# Surrogate-model predictions for real and hypothetical materials

* interface of In0.3125Al0.4375Ga0.25N with Ga0.875Al0.125N grown on In0.125Ga0.875N(0001): ML-HSE06 with spin–orbit coupling (remark: this method failed a lab check) CBM of the second layer relative to the first layer 0.45 eV
* interface of Ga0.1875In0.8125As with Ga0.625Al0.375Sb grown on In0.25Ga0.75Sb(001): ML-HSE06 with spin–orbit coupling (remark: this method failed a lab check) CBM of the second layer relative to the first layer 1.16 eV
* In0.1875Al0.8125Sb/In0.4375Ga0.5625As0.75Sb0.25 on InP(001): ML-HSE06 with spin–orbit coupling (remark: this method failed a lab check) CBM of the second layer relative to the first layer -0.72 eV
* interface of GaSb0.125P0.875 with Zn0.6875Mg0.3125S0.625Te0.375 grown on GaAs(110): ML-HSE06 with spin–orbit coupling (remark: this method failed a lab check) CBM of the second layer relative to the first layer 0.10 eV
* interface of Ge0.90625Si0.09375 with Sn0.0625Ge0.9375 grown on InAs0.625P0.375(110): ML-HSE06 with spin–orbit coupling (remark: this method failed a lab check) CBM of the second layer relative to the first layer -0.06 eV
* interface of ZnO with Ga0.25Al0.75N grown on GaN(0001): ML-HSE06 with spin–orbit coupling (remark: this method failed a lab check) CBM of the second layer relative to the first layer 1.30 eV
* interface of In0.625Ga0.375As0.1875P0.8125 with Al0.5In0.5As grown on AlAs0.55Sb0.45(001): ML-HSE06 with spin–orbit coupling (remark: this method failed a lab check) CBM of the second layer relative to the first layer 0.21 eV
* interface of Ga0.625In0.375As with AlAs grown on GaAs(001): ML-HSE06 with spin–orbit coupling (remark: this method failed a lab check) CBM of the second layer relative to the first layer 0.44 eV
* AlAs0.875Sb0.125/In0.125Al0.625Ga0.25As0.5Sb0.5 on InP(110): ML-HSE06 with spin–orbit coupling (remark: this method failed a lab check) CBM of the second layer relative to the first layer 0.19 eV
* interface of ZnSe with CdSe grown on In0.125Ga0.875Sb(110): ML-HSE06 with spin–orbit coupling (remark: this method failed a lab check) CBM of the second layer relative to the first layer -0.14 eV
* interface of Ga0.25In0.75As with Al0.0625Ga0.9375As0.1875Sb0.8125 grown on InP(001): ML-HSE06 with spin–orbit coupling (remark: this method failed a lab check) CBM of the second layer relative to the first layer 0.86 eV
* interface of Zn0.75Mg0.25O with Zn0.8125Mg0.1875O grown on GaN(0001): ML-HSE06 with spin–orbit coupling (remark: this method failed a lab check) CBM of the second layer relative to the first layer -0.10 eV